Properties predicted by machine learning for known or invented materials (not simulated directly).

[ML-DFT (r2SCAN)] rhombohedral CoAl4 (No. 166), (0001) facet: work function = 4.15 eV
[ML-r2SCAN with HSE06 band edges] triclinic Hf2ON2 (No. 1), Tb substitutional on Hf (Tb_Hf), defect formation energy minimized over growth conditions (remark: further charges may be stable): formation energy with Fermi level in mid gap = 1.53 eV
[ML-r2SCAN+D4] orthorhombic C2ONSF (No. 29), (112) facet: surface energy = 0.10 J/m²
[ML-r2SCAN with hybrid band edges] a-Nd0.7Dy0.3O1.5/GaN interface (remark: a learned potential made the glass; this method failed a lab check; 4f levels left out): electron barrier = 1.33 eV